Surrogate-model predictions

Q: What does surrogate r2SCAN give for As hopping via vacancies in SiC [P63mc] (4H, on Si's site, paired with a vacancy of Si, charge -1)?
A: The migration barrier is 3.87 eV.

Task: estimate the estimated r2SCAN result for migration of interstitial zinc in ZrO2 [P21/c] (monoclinic, charge +2).
Answer: energy barrier for diffusion (excluding formation) 2.15 eV